Estimated by a model fitted to DFT

With ML-r2SCAN+rVV10, we obtain for Pnnm CrB4(001) on Pnma Cr3C2(001) a work of separation of 4.9 J/m². With ML-r2SCAN+rVV10, we obtain for Ir (111)/N-ended ε-Fe2N-type Ta₂N (1̄21̄1) (remark: this method has passed no lab check, and failed one on pairs that react) a work of separation of 4.4 J/m². Calculations on the hexagonal Be (101̄1)/monoclinic NbTe₂ (101̄) interface with ML-r2SCAN+rVV10 yield a work of separation of 0.8 J/m². With ML-r2SCAN+rVV10, we obtain for P6/mmm TaB2(10-11) on P63/mcm Y5Si3(10-10) a work of separation of 3.3 J/m².